Ga15YN16 (I-43m) was studied in ML-r²SCAN, where its formation energy equals -0.67 eV per atom.

InZnRhSr (R3m) was studied in ML-r²SCAN, where its formation energy equals -0.45 eV per atom.

Within ML-r²SCAN, Rh5Ni5Sr2 (P1) is found to have a formation energy of -0.08 eV per atom.

Within ML-r²SCAN, Sr3Mg2Zr7V14 (R-3m) is found to have a formation energy of 0.14 eV per atom.

Y2Te5 (R-3m) was studied in ML-vdW-DF-cx, where its formation energy equals -0.96 eV per atom.

Sc6PuO12 (R-3) was studied in ML-r²SCAN+U, where its formation energy equals -3.67 eV per atom.

CrLa3O (Pm-3m) was studied in ML-r²SCAN, where its formation energy equals -1.14 eV per atom.

SnAl3Y2 (Fmmm) was studied in ML-r²SCAN, where its formation energy equals -0.55 eV per atom.

Pt2PdNi2Co (Cm) was studied in ML-r²SCAN, where its formation energy equals -0.07 eV per atom.

Within ML-r²SCAN, RbEu3F10 (Fm-3m) is found to have a formation energy of -3.84 eV per atom.

Within ML-r²SCAN+rVV10, ZnAg24P7Te32 (P1) is found to have a formation energy of 0.00 eV per atom.

Within ML-HSEsol, Nb2Mg2O7 (I-42d) is found to have a formation energy of -2.82 eV per atom.

Within ML-r²SCAN, GaAg5BiS (Cmmm) is found to have a formation energy of -0.01 eV per atom.

Mg7ScIr2Pd (P63/mmc) was studied in ML-r²SCAN, where its formation energy equals -0.44 eV per atom.

Within ML-HSE, AlGa2Lu5As8 (I-4m2) is found to have a formation energy of -1.06 eV per atom.

Cd6Ge2N (P-4m2) was studied in ML-r²SCAN, where its formation energy equals 0.12 eV per atom.